Ba$_{2}$FeTaO$_{6}$ [P2$_{1}$/c, monoclinic] was studied in ML-r²SCAN+U (remark: without LO-TO splitting), where its highest Γ-point phonon frequency equals 814 cm⁻¹. Pnnm Pd2B(010) on Pm-3m CsBr(100) was studied in ML-r²SCAN+rVV10 with HSE06 band edges (remark: this method failed a lab check), where its n-type SBH equals 2.47 eV. Within ML-DD-RSH-CAM, Mo on As's site in FeAsP [C2] (remark: further charges may be stable) is found to have a trap level E$_{t}$ − E$_{v}$ (0/+) of 0.54 eV. Within ML-r²SCAN, amorphous Fe$_{0.49}$Hf$_{0.24}$Co$_{0.17}$Mo$_{0.1}$ alloy (remark: a learned potential made the glass) is found to have a density of 10.50 g/cm3. a CsNaZn$_{2}$P$_{2}$(10$\bar{1}$0) slab [P$\bar{3}$m1, trigonal] was studied in ML-r²SCAN+rVV10, where its ionisation energy equals 2.85 eV. Within ML-r²SCAN, SnAsH$_{6}$C$_{7}$S$_{6}$ [P$\bar{1}$, triclinic] (remark: without LO-TO splitting) is found to have a highest Γ-point phonon frequency of 3058 cm⁻¹. a-P$_{0.6}$Si$_{0.18}$Zr$_{0.16}$Ti$_{0.06}$O$_{2.3}$ was studied in ML-r²SCAN+rVV10 (remark: a learned potential made the glass), where its density equals 2.92 g/cm3. a-Si$_{0.52}$Ti$_{0.29}$Hf$_{0.19}$O$_{2}$ was studied in ML-r²SCAN+rVV10 (remark: a learned potential made the glass), where its tensile modulus equals 80 GPa. the Pd$_{2}$Si/ZnSe(001) interface was studied in ML-r²SCAN, where its interfacial energy equals 1.22 J/m². Within ML-HSE, a Mg dopant on a Ba site (Mg$_{\mathrm{Ba}}$) in BaSnAsP [I2$_{1}$2$_{1}$2$_{1}$, orthorhombic] (remark: further charges may be stable) is found to have an acceptor ionization energy (−/0) of 1.33 eV. Within ML-r²SCAN+rVV10, a tetragonal VNi$_{3}$(101)/cubic AlAs(110) stack, coincidence cell 2 (remark: this method failed a lab check) is found to have a work of separation of 3.30 J/m². Within ML-r²SCAN+rVV10 with HSE06 band edges, the RuAl(110)/ML MoSSe (Se side down) contact (remark: this method failed a lab check) is found to have an n-type SBH of 0.92 eV. The (11-22) surface of CaHf4Mg6Sn4Pb6 [P63/mcm] was studied in ML-r²SCAN, where its surface energy γ equals 0.72 J/m². Within ML-r²SCAN with HSE06 band edges, a Bi self-interstitial (Bi$_{\mathrm{i}}$) in alpha-Bi(SeO$_{3}$)Cl (defect formation energy minimized over growth conditions) (remark: further charges may be stable) is found to have a defect formation energy with E$_{F}$ halfway between the VBM and CBM of 2.95 eV. Within ML-HSE06 + SOC, In0.625Al0.3125Ga0.0625P/GaAs0.5P0.5 on GaAs(001) (remark: this method failed a lab check) is found to have a CBM of the second layer relative to the first layer of -0.02 eV. the baddeleyite-structured HfO$_{2}$(001)–Pd(111) interface was studied in ML-r²SCAN+rVV10 with HSE06 band edges, where its n-type SBH equals 2.29 eV. the MoNCl$_{3}$ homobilayer was studied in ML-r²SCAN+rVV10 (remark: this method failed a lab check), where its work of separation equals 0.161 J/m². a H$_{4}$B$_{2}$O$_{4}$(10$\bar{4}$) slab [P2$_{1}$/c, monoclinic] was studied in ML-r²SCAN+rVV10, where its surface energy γ equals 0.30 J/m². Within ML-r²SCAN+rVV10, a-Si$_{0.61}$Y$_{0.34}$Ca$_{0.05}$O$_{1.78}$ (remark: a learned potential made the glass) is found to have a tensile modulus of 83 GPa. Within ML-r²SCAN+rVV10, a Ga$_{2}$SeS$_{2}$(31$\bar{1}$) slab [Cc, monoclinic] is found to have a surface energy γ of 0.61 J/m². Ag$_{2}$NaCrF$_{6}$ [P2/m, monoclinic] was studied in ML-HSE, where its electronic contribution to the dielectric constant equals 2.51. the Sb$_{2}$O$_{3}$(100)–Sn(100) interface was studied in ML-r²SCAN+rVV10 with HSE06 band edges, where its n-type SBH equals 1.25 eV. Within ML-r²SCAN, crystalline TaAl on amorphous Al2O3 with 2 O/nm² between them (remark: a learned potential made the glass; this method failed a lab check) is found to have an effective workfunction Φ$_{eff}$ of 3.96 eV. Within ML-r²SCAN, a neutral Sc vacancy in Rb3ScTe3 [C2/m] (Sc-rich) is found to have a defect formation enthalpy ΔH$_{f}$ of 5.10 eV. Within ML-r²SCAN, Cu$_{2}$FeGeSe$_{4}$ [I$\bar{4}$2m, tetragonal] is found to have a high-frequency dielectric constant ε$_{∞}$ (r2SCAN) of 11.9. Within ML-r²SCAN, Ir solute in Pd at 650 K is found to have a segregation free energy at grain boundaries (ΔF$_{seg}$) of -0.14 eV. NaAlH$_{4}$ [Pbcn, orthorhombic] was studied in ML-HSE, where its predicted band gap equals 4.96 eV. Within ML-r²SCAN+rVV10, a-TaAlCaO$_{x}$N$_{y}$ (Ta:Al:Ca = 46:29:25, O:N = 67:33) (remark: a learned potential made the glass) is found to have a tensile modulus of 115 GPa. The (10-11) surface of Mg5Sc4Al6Ga [P-6m2] was studied in ML-r²SCAN, where its electron work function equals 3.73 eV. Within ML-r²SCAN+rVV10 with HSE06 band edges, the Ag(110)/ML ZrNCl contact (remark: this method failed a lab check) is found to have an n-type SBH of 0.08 eV. An As dopant on a Ge site (As$_{\mathrm{Ge}}$) in melilite-type Ba$_{2}$MgGe$_{2}$O$_{7}$ was studied in ML-HSE (remark: further charges may be stable), where its trap level E$_{t}$ − E$_{v}$ (0/+) equals 3.76 eV. a Cr$_{3}$B$_{2}$(100) slab [P4/mbm, tetragonal] was studied in an ML model of the study of adsorption in HSE06 (starting from r²SCAN's structures), where its NH$_{3}$ adsorption energy (HSE06) equals -1.33 eV.